Estimates, from a fitted model

Columns: ML-estimated band gap [electronvolts]; ML-estimated thermal conductivity λ [W/(m K)]; ML-estimated Debye temperature Θ_D [K]
LiPBeS4: 3.6, 3.75, 340
Si0.046Ge0.945Sn0.0085Ga0.0005: 0.71, 11.2, 360
ordered CuI0.5Cl0.5: 3.0, 0.77, 170
CaZn0.92Ni0.08F4 (I41/a): 8.0, 2.40, 330
PbYO2Br: 3.5, 1.58, 220
LiBiSe2: 0.21, 0.81, 200
CsZn4In5Se12: 2.0, 1.24, 190
Ba3Ga1.7In0.3Ge4O14 (P321): 4.5, 1.90, 380
AuH3OCl: 3.8, 0.94, 170
Cd0.96Zn0.04Te (F-43m, No. 216): 1.5, 3.37, 160
Sr4Zn3RuS3O6: 1.4, 2.19, 340
LaVW3O13: 3.0, 1.73, 320
C3H15As9Se: 2.4, 1.86, 200
Li0.1Ni0.9O: 3.8, 12.7, 600
NaSr2Ta3O10: 3.9, 1.75, 420
KHo2AgS4: 2.4, 1.56, 250
Sr3B7BrO13 (F-43c, No. 219): 6.5, 2.71, 480
GaAs0.74P0.26: 1.7, 14.0, 360
BaPr2FeO5: 1.8, 1.73, 350
RbCeSe3: 1.6, 1.08, 180
Ba0.9Cd0.1Se3 (P-42_1m, No. 113): 1.7, 0.77, 200
Mg2H3Br: 3.8, 3.62, 420
SnBiBrO2: 2.2, 1.03, 210
Ir0.67S1.92O0.08: 1.4, 8.0, 360